## Pd4 Sc1 Y1 in Cmmm
ML-r²SCAN results
shear modulus μ: 43.7 GPa